Neural-network predictions for possibly hypothetical materials.

| Formula | Symmetry | Functional | Refractive index at 589 nm for light polarized along c |
|---|---|---|---|
| Li3SrOsN3 | R-3 | ML-r²SCAN shifted to the HSE06 gap | 2.5 |
| CaMgTi2W2N2O15 | P222 | ML-r²SCAN+U shifted to the HSE06 gap | 2.1 |
| NiAlCrO4 | Imma | ML-r²SCAN+U shifted to the HSE06 gap | 2.0 |
| CsSr2NpO6 | P21 | ML-r²SCAN shifted to the HSE06 gap | 1.9 |
| Ra3Tm2MoO9 | P-3m1 | ML-r²SCAN shifted to the HSE06 gap | 2.2 |
| Li2FeF4 | I41/amd | ML-r²SCAN+U shifted to the HSE06 gap | 1.5 |
| Cs5Te3 | I4/m | ML-r²SCAN shifted to the HSE06 gap | 2.4 |
| NaAlCr2O8 | I-4m2 | ML-r²SCAN shifted to the HSE06 gap | 2.2 |